## glassy Ti20.6Zn19O60.3
ML-r2SCAN meta-GGA results
remark: a learned potential made the glass
static relative permittivity ε_r: 23.1

## glassy Si20.8Y8.2Al6.8O64.2
ML-r2SCAN meta-GGA results
remark: a learned potential made the glass
static relative permittivity ε_r: 7.41

## glassy La32.6Ta5.3O62.1
ML-r2SCAN meta-GGA results
remark: a learned potential made the glass
static relative permittivity ε_r: 25.9

## glassy Mg20.7Si13.3B7.5O58.5
ML-r2SCAN meta-GGA results
remark: a learned potential made the glass
static relative permittivity ε_r: 6.95

## glassy Si27.9Al7.9O57.9N6.4
ML-r2SCAN meta-GGA results
remark: a learned potential made the glass
static relative permittivity ε_r: 4.83

## glassy Hf16.95Zr15.44Al4.52Sr0.75O42.39N19.95
ML-r2SCAN meta-GGA results
remark: a learned potential made the glass
static relative permittivity ε_r: 23.2

## glassy Sn17In10.6Ge6Al1.8O64.6
ML-r2SCAN meta-GGA results
remark: a learned potential made the glass
static relative permittivity ε_r: 13.9

## amorphous Te52Al29Si19 oxide
ML-r2SCAN meta-GGA results
remark: a learned potential made the glass
static relative permittivity ε_r: 11.2

## amorphous B61Si31Ge8 oxide
ML-r2SCAN meta-GGA results
remark: a learned potential made the glass
static relative permittivity ε_r: 3.68

## glassy Ta20.4Hf7.5Zr2.1O70.1
ML-r2SCAN meta-GGA results
remark: a learned potential made the glass
static relative permittivity ε_r: 18.7

## amorphous Si61B23K16 oxide
ML-r2SCAN meta-GGA results
remark: a learned potential made the glass
static relative permittivity ε_r: 4.71

## glassy Al23.7Si13.3B6O28.5N28.5
ML-r2SCAN meta-GGA results
remark: a learned potential made the glass
static relative permittivity ε_r: 8.2

## glassy silicon-carbon-oxygen (75 at.% Si, 20 at.% C and 5 at.% O, mass density 2.358 g cm⁻³)
ML-r2SCAN meta-GGA results
remark: a learned potential made the glass
static relative permittivity ε_r: 16.3

## glassy arsenic-antimony (76 at.% As and 24 at.% Sb)
ML-r2SCAN meta-GGA results
remark: a learned potential made the glass
static relative permittivity ε_r: 24.5

## glassy germanium-selenium (18 at.% Ge and 82 at.% Se)
ML-r2SCAN meta-GGA results
remark: a learned potential made the glass
static relative permittivity ε_r: 7.8

## glassy Hf14.8Al10.9Si9.5O64.9
ML-r2SCAN meta-GGA results
remark: a learned potential made the glass
static relative permittivity ε_r: 10.7